hexagonal LaBr3(11-20) covered by orthorhombic SrSi6N8(100) was studied in ML-r2SCAN+rVV10 with HSE06 band edges, where its hole barrier from the film into the substrate equals 0.5 eV.
Pbca PdSe2(001) on F-43m ZnTe(100) was studied in ML-r2SCAN+rVV10 with HSE06 band edges, where its hole barrier from the film into the substrate equals -0.3 eV.